ML-r2SCAN+rVV10 gives F-43m gallium phosphide (100) deposited on R-3m KTbS$_2$(0001) (remark: this method failed a lab check) a work of separation of 0.52 J m⁻².